Predictions of a model fitted to DFT for materials that may not exist:

When amorphous C56Si34H10 at 2.351 g/cm³ is calculated with ML-r2SCAN+rVV10 (remark: a learned potential made the glass), the ΔE_form is 0.4 eV per atom.
We ran ML-DFT (r2SCAN) on rhombohedral Hf₂BN in #166 and found that its estimated energy band gap is 0.0 eV.
When hexagonal Zr₆GeSb₂ in #189 is calculated with ML-DFT (r2SCAN), the bulk modulus B is 120 GPa.
We ran ML-DFT (r2SCAN) on the orthorhombic FIr₂In₅ (1 0 5) surface in #71 and found that its vacuum work function is 4.2 eV.
We ran ML-r2SCAN+rVV10 with HSE06 band edges on cubic GaN(110) on top of tetragonal CdSnAs₂(100) and found that its valence band lineup (GaN measured from CdSnAs₂) is -1.7 eV.
We ran ML-r2SCAN+U on monoclinic MoFeBe₂O₆ in #14 and found that its formation energy from the elements is -2.2 eV per atom.
We ran ML-DFT (r2SCAN) on tetragonal SnAl₂ZnP₄ in #121 and found that its bulk modulus B is 82 GPa.
When amorphous silicon strontium oxynitride (Sr/(Si+Sr) = 0.15, N/(N+O) = 0.82) is calculated with ML-r2SCAN+rVV10 (remark: a learned potential made the glass), the elastic modulus is 171 GPa.